- amorphous Al47Si35Y18 oxynitride with 27% N: ML-DFT-HSE06 (remark: a learned potential made the glass) predicted electronic band gap taking tail states into account 4.41 eV